Output of a DFT surrogate for real and hypothetical materials (not simulated directly).

| Crystal | Space group | Case | Functional | Remark | Result |
|---|---|---|---|---|---|
| Pt3Pb on ZnO(000-1) | - | - | ML-DFT-r2SCAN | - | areal energy density of the interface 0.80 J/m² |
| glassy Zr₇₈Ge₁₆Sr₆ | - | - | ML-DFT-r2SCAN | a learned potential made the glass; the modulus is about 15% above a fully relaxed glass's | Young's modulus E 74 GPa |
| Al₀.₂₅In₀.₇₅P–Al₀.₃₁₂₅Ga₀.₆₈₇₅As₀.₇₅Sb₀.₂₅ heterointerface, pseudomorphic on GaAs(110) | - | - | ML-HSE06 + SOC | this method failed a lab check | VBO (first layer relative to the second layer) -0.73 eV |
| Ga₀.₇₅Al₀.₂₅Sb–InAs heterointerface, pseudomorphic on Cd₀.₆₂₅Mg₀.₃₇₅S(110) | - | - | ML-HSE06 + SOC | this method failed a lab check | VBO (first layer relative to the second layer) 0.62 eV |
| cesium manganese bromide (CsMnBr₃) | P4/mbm | - | ML-r2SCAN+U and HSE06 | - | static dielectric constant 9.1 |
| YCo₄Ge₂Ir₂Rh | Cmmm | - | ML-DFT-r2SCAN | - | ħω_p 3.16 eV |
| Sn₇Ti₃O₂₀ | Cmmm | point defect Sb_Sn | ML-r2SCAN with HSE06 band edges | further charges may be stable | (0/+) level relative to the valence band maximum 3.09 eV |
| BaGeBi2Te3O12 | P1 | - | ML-r2SCAN+rVV10 | - | electron effective mass 1.33 mₑ |